Estimated by a model fitted to DFT

formula	case	theory	remark	E(-1/-2) − E_VBM [eV]
monoclinic HfO2	substitutional sodium on the hafnium sublattice beside boron on the hafnium site	estimated HSE06	shallow levels aren't counted	1.28